# ML estimates for known or invented materials (not calculations)

As2Se2S (P-1) by ML-r2SCAN+rVV10 => Debye temp. (from avg. phonon frequency) 311 K
CoFeV4O12 (P3) by ML-r2SCAN+U => Debye temp. (from avg. phonon frequency) 751 K
Br₆Ca₄O (P6₃mc) by ML-r2SCAN+rVV10 => Debye temp. (from avg. phonon frequency) 289 K
Al9Zn14Ag7S31 (Fdd2) by ML-r2SCAN+rVV10 => Debye temp. (from avg. phonon frequency) 436 K